Machine-learning estimates, not calculations

Crystal & Method & Remark & W$_{sep}$ [J/m²] \\
\hline
AgGaSe$_{2}$(101) covered by VB$_{2}$(10-12) & estimated r²SCAN+rVV10 & this method failed a lab check: work of separation & 2.33 \\
P41212 Ti5Si4(001) on Pm-3m AuZn(100) & estimated r²SCAN+rVV10 & - & 3.01 \\
CsPbF$_{3}$(110) covered by RhSi(110) & estimated r²SCAN+rVV10 & this method failed a lab check: work of separation & 0.9 \\
GaS(0001) covered by HfSi$_{2}$(010) & estimated r²SCAN+rVV10 & this method failed a lab check: work of separation & 0.91 \\